Rough figures, taken from calculations and perturbed at random

Crystal & Case & Theory & Remark & Transition level above valence band (+2/+1) [eV] \\
\hline
beta-gallium(III) oxide & $\mathrm{v_{Ga}}$-$\mathrm{H_{i}}$ pair & approximate DFT-HSE06 & v_Ga–H_i(+2) can rearrange into a lower defect; the host may rearrange around v_Ga–H_i(+2); the host may rearrange around v_Ga–H_i(+1); v_Ga–H_i can rearrange into a lower defect & 0.69 \\